compound  symmetry  case  functional  remark  result
Mo₂Ga  P6₃/mmc  (101̄0) facet  ML-r²SCAN  -  work function 4.55 eV
InAl3P4  P-43m  (210) surface  ML-r2SCAN+rVV10  -  surface energy per unit area 1.35 J/m²
hexagonal YSi₂(101̄0)/trigonal Ta₂C(011̄1) junction, coincidence cell 2  -  -  ML-r2SCAN+rVV10  this method failed a lab check  ideal work of separation (W_sep) 3.04 J/m²
TiC(100)/single-layer h-BN contact  -  -  ML-r2SCAN+rVV10  -  unrelaxed work of separation W_sep 0.40 J/m²
cubic PdSb₂(100)/MnSi₂(010) (Cmcm) junction  -  -  ML-r2SCAN+rVV10  this method failed a lab check  ideal work of separation (W_sep) 1.88 J/m²
VPt₂ contact to c-BN(001)  -  -  ML-r²SCAN  -  interfacial energy 3.81 J/m²
ordered Hf₂.₅Zr₈.₅N₈  P6₃/mmc  -  ML-r2SCAN+rVV10  -  rigidity modulus 135 GPa
amorphous Ag–As alloy (72 at.% Ag and 28 at.% As)  -  -  ML-r²SCAN  a learned potential made the glass  low-frequency dielectric constant 21.5